Compound	Symmetry	Case	Functional	Formation energy [eV]
NaSc3Rh8Ga4	C2/m	neutral Ga vacancy, Ga-rich	ML-r2SCAN	3.43
Ga1 Hf1 N2	P6₃mc	neutral Ga vacancy, Ga-rich	ML-r2SCAN	-0.20
Cd5 O4 Te1	P3m1	neutral O vacancy, O-rich	ML-r2SCAN+rVV10	2.18
Sc2 Se1 Sn2 Te4	P6̄2m	neutral Se vacancy, Se-rich	ML-r2SCAN+rVV10	3.53
Ti2V2SiN3	P-1	neutral Si vacancy, Si-rich	ML-r2SCAN	0.77
Al1 La3 Si2	Cmcm	neutral La vacancy, La-rich	ML-r2SCAN	2.53
AcBN2	R-3c	neutral N vacancy, N-rich	ML-r2SCAN	4.34
ordered Y₂Te₀.₅S₂.₅	C2/m	neutral S vacancy, S-rich	ML-r2SCAN	3.16
S9 Sn2 Sr6 Yb1	P3m1	neutral S vacancy, S-rich	ML-r2SCAN+rVV10	3.93
C1 Co2 Ti4	Fd3̄m	neutral Ti vacancy, Ti-rich	ML-r2SCAN	3.18
K2Na2P2S6	C2/m	neutral Na vacancy, Na-rich	ML-r2SCAN+rVV10	3.87
As6 La4 Rh7	Im3̄m	neutral La vacancy, La-rich	ML-r2SCAN	3.64
BaSr2InN	P4/mmm	neutral N vacancy, N-rich	ML-r2SCAN	1.30
Gd4 O12 Zr3	P1̄	neutral O vacancy, O-rich	ML-r2SCAN	6.58
B2 Ba3 O12 Ti3	P6̄2m	neutral O vacancy, O-rich	ML-r2SCAN	4.59
Ag18 Eu1 In12 Sr2	P6̄	neutral In vacancy, In-rich	ML-r2SCAN	0.93
AuNi2P2	I4/mmm	neutral Ni vacancy, Ni-rich	ML-r2SCAN	0.68
Ni5 O15 Sr6	R3̄	neutral Sr vacancy, Sr-rich	ML-r2SCAN+U	8.85
S2 Sb2 Te1	C2/m	neutral S vacancy, S-rich	ML-r2SCAN+rVV10	1.50
Ca2 Cu1 Pt3 Si4 Y2	P3̄m1	neutral Cu vacancy, Cu-rich	ML-r2SCAN	1.28
Ba1 Co1 O5 Pa1	C2/c	neutral O vacancy, O-rich	ML-r2SCAN+U	3.23
Bi7 C2 Y4 Zr3	P4̄m2	neutral Bi vacancy, Bi-rich	ML-r2SCAN	0.73
In1 O3 Sc1	P6₃cm	neutral In vacancy, In-rich	ML-r2SCAN	7.65
Ca3Ga22N24	P-3m1	neutral N vacancy, N-rich	ML-r2SCAN	1.64